Output of a DFT surrogate (not simulated directly)

Within ML-r2SCAN+rVV10, CdMnS2 (I-4) is found to have a hole effective mass m_h* of 1.8 m0. Ba8Zn6Cl7F21 (P-62m) was studied in ML-r2SCAN meta-GGA, where its hole effective mass m_h* equals 8 m0. Within ML-r2SCAN meta-GGA, Ba3Fe6Ge5Zn5 (Immm) is found to have a G of 33 GPa. Cu/Ru site exchange in A-site-ordered perovskite Cu3O12Ru4Sr (charge: 0) was studied in ML-r2SCAN meta-GGA, where its energy cost of swapping two nearby atoms equals 1.5 eV. Within ML-r2SCAN meta-GGA, Co solute in Pt at 800 K is found to have a grain-boundary segregation free energy ΔG_seg of 0.0 eV. CoVF5·2H2O (Imma) was studied in ML-r2SCAN+U and HSE06, where its optical dielectric constant equals 2.2. single-layer platinum disulfide/copper (110) was studied in ML-r2SCAN+rVV10, where its unrelaxed work of adhesion equals 1.4 J m-2. Within ML-r2SCAN meta-GGA, Sr6MgCu21Pd4 (P-1) is found to have a compression modulus of 80 GPa. Within ML-r2SCAN+rVV10, Sr2BeO3 (C2/c) is found to have a hole effective mass m_h* of 3.1 m0. Within ML-r2SCAN meta-GGA, CaOs2O6 (Pmc21) is found to have an ε_s of 38. O4Pb2Se (P2_12_12_1) was studied in ML-r2SCAN meta-GGA, where its ε_s equals 19. CoMoNbO6 (P4_2nm) was studied in ML-r2SCAN+U, where its CBM effective mass equals 3 m0.